Neural-network predictions for possibly hypothetical materials

Sn(100) bonded to GeO2(110) (rutile structure) by ML-r²SCAN+rVV10 with HSE06 band edges -> Schottky barrier to the conduction band 0.53 eV
Pb(001) bonded to HfSiO4(100) (zircon type) by ML-r²SCAN+rVV10 with HSE06 band edges -> Schottky barrier to the conduction band 2.29 eV
Rh(001) bonded to ZrO2(210) (polar orthorhombic hafnia structure) by ML-r²SCAN+rVV10 with HSE06 band edges -> Schottky barrier to the conduction band 2.47 eV
Cu3Au(111) bonded to LaAlO3(11−20) (rhombohedral perovskite type) by ML-r²SCAN+rVV10 with HSE06 band edges -> Schottky barrier to the conduction band 1.72 eV
Ir(001) on SiC(10−10) (4H structure) by ML-r²SCAN+rVV10 with HSE06 band edges -> Schottky barrier to the conduction band 1.91 eV
Ru(0001) bonded to LaGaO3(010) (orthorhombic perovskite type) by ML-r²SCAN+rVV10 with HSE06 band edges -> Schottky barrier to the conduction band 2.76 eV
Al(111) on SrO(001) (rock salt structure) by ML-r²SCAN+rVV10 with HSE06 band edges -> Schottky barrier to the conduction band 1.20 eV
Fe(110) bonded to TeO2(101) (paratellurite type) by ML-r²SCAN+rVV10 with HSE06 band edges -> Schottky barrier to the conduction band 1.82 eV
Re(0001) bonded to SrF2(111) (fluorite type) by ML-r²SCAN+rVV10 with HSE06 band edges -> Schottky barrier to the conduction band 3.38 eV
Au(111) bonded to SnO2(110) (rutile type) by ML-r²SCAN+rVV10 with HSE06 band edges -> Schottky barrier to the conduction band -0.04 eV
La(111) on GeO2(100) (rutile structure) by ML-r²SCAN+rVV10 with HSE06 band edges -> Schottky barrier to the conduction band -0.03 eV
Bi(0001) bonded to Bi2O3(−101) (bismite type) by ML-r²SCAN+rVV10 with HSE06 band edges -> Schottky barrier to the conduction band 1.67 eV
Ta(110) bonded to KMgF3(110) (cubic perovskite type) by ML-r²SCAN+rVV10 with HSE06 band edges -> Schottky barrier to the conduction band 2.87 eV
Os(0001) on TiO2(100) (rutile structure) by ML-r²SCAN+rVV10 with HSE06 band edges -> Schottky barrier to the conduction band 0.60 eV
Rh(111) bonded to Ga2O3(100) (β-gallia structure) by ML-r²SCAN+rVV10 with HSE06 band edges -> Schottky barrier to the conduction band 0.79 eV
CuAu(101) bonded to ZnO(11−20) (wurtzite type) by ML-r²SCAN+rVV10 with HSE06 band edges -> Schottky barrier to the conduction band 0.38 eV
Cu(001) bonded to Ga2O3(010) (β-gallia structure) by ML-r²SCAN+rVV10 with HSE06 band edges -> Schottky barrier to the conduction band 1.26 eV
Na(110) bonded to BeAl2O4(101) (olivine type) by ML-r²SCAN+rVV10 with HSE06 band edges -> Schottky barrier to the conduction band 3.49 eV
Li(110) bonded to Li2O(111) (antifluorite type) by ML-r²SCAN+rVV10 with HSE06 band edges -> Schottky barrier to the conduction band 3.09 eV
V(110) bonded to YF3(111) (β-YF3 type) by ML-r²SCAN+rVV10 with HSE06 band edges -> Schottky barrier to the conduction band 3.40 eV
Zn(0001) bonded to HfO2(−111) (baddeleyite structure) by ML-r²SCAN+rVV10 with HSE06 band edges -> Schottky barrier to the conduction band 1.61 eV
Sn(100) on SrF2(110) (fluorite structure) by ML-r²SCAN+rVV10 with HSE06 band edges -> Schottky barrier to the conduction band 3.90 eV
Na(110) bonded to MgTiO3(0001) (ilmenite type) by ML-r²SCAN+rVV10 with HSE06 band edges -> Schottky barrier to the conduction band 0.59 eV
NiAl(110) bonded to LaInO3(100) (orthorhombic perovskite type) by ML-r²SCAN+rVV10 with HSE06 band edges -> Schottky barrier to the conduction band 1.23 eV
Cr(110) bonded to SnO2(100) (rutile type) by ML-r²SCAN+rVV10 with HSE06 band edges -> Schottky barrier to the conduction band -0.54 eV
Tl(0001) bonded to ZrO2-terminated BaZrO3(001) (cubic perovskite type) by ML-r²SCAN+rVV10 with HSE06 band edges -> Schottky barrier to the conduction band 1.48 eV
Co(0001) on LaOBr(001) (matlockite structure) by ML-r²SCAN+rVV10 with HSE06 band edges -> Schottky barrier to the conduction band 1.42 eV
Ba(110) bonded to MgF2(100) (rutile type) by ML-r²SCAN+rVV10 with HSE06 band edges -> Schottky barrier to the conduction band 1.09 eV
Na(110) bonded to NaTaO3(010) (orthorhombic perovskite type) by ML-r²SCAN+rVV10 with HSE06 band edges -> Schottky barrier to the conduction band -0.08 eV
K(110) bonded to InTaO4(010) (wolframite type) by ML-r²SCAN+rVV10 with HSE06 band edges -> Schottky barrier to the conduction band 1.24 eV
Pt(111) on KCl(001) (rock salt structure) by ML-r²SCAN+rVV10 with HSE06 band edges -> Schottky barrier to the conduction band 3.73 eV
Ba(110) bonded to TiO2(110) (rutile structure) by ML-r²SCAN+rVV10 with HSE06 band edges -> Schottky barrier to the conduction band 0.27 eV